ML-r²SCAN gives the interchange of one Ba atom and one Sr atom in Ba7O24Si8Sr (I4mm) (charge: 0) an energy to exchange two nearby atoms of 0.09 eV.
ML-r²SCAN gives Ba and Sr on each other's sites in BaSr2NiSi2O8 (P-3m1) (charge: 0) an energy to exchange two nearby atoms of 0.58 eV.
ML-r²SCAN predicts that the interchange of one K atom and one Pd atom in K2PdS2 (Immm) (charge: 0) has an energy to exchange two nearby atoms of 2.65 eV.
ML-r²SCAN predicts that the interchange of one Mg atom and one Ni atom in B5Ir6La5Mg3Ni9Te2 (I4mm) (charge: 0) has an energy to exchange two nearby atoms of 0.94 eV.
ML-r²SCAN gives the interchange of one Al atom and one Si atom in AlCoSi (P21/m) (charge: 0) an energy to exchange two nearby atoms of 0.11 eV.
ML-r²SCAN+rVV10 gives the interchange of one Sb atom and one S atom in SSb2Se2 (R3m) (charge: 0) an energy to exchange two nearby atoms of 1.70 eV.
ML-r²SCAN gives Co and Ge on each other's sites in MnCo2Ge2 (P-3m1) (charge: 0) an energy to exchange two nearby atoms of 1.78 eV.
ML-r²SCAN predicts that the interchange of one Zn atom and one Cu atom in Cu2GeS3SeZn (R-3m) (charge: 0) has an energy to exchange two nearby atoms of 0.27 eV.
ML-r²SCAN gives the interchange of one Sr atom and one Os atom in O3OsSr (P63/mmc) (charge: 0) an energy to exchange two nearby atoms of 5.46 eV.
ML-r²SCAN predicts that Co and Ge on each other's sites in Ca3Co2Ge2 (Immm) (charge: 0) has an energy to exchange two nearby atoms of 1.03 eV.
ML-r²SCAN predicts that Sr and Ge on each other's sites in Sr2GeO4 (Pbam) (charge: 0) has an energy to exchange two nearby atoms of 2.38 eV.
ML-r²SCAN+rVV10 gives the interchange of one In atom and one Te atom in In2Te3 (C2/m) (charge: 0) an energy to exchange two nearby atoms of 2.18 eV.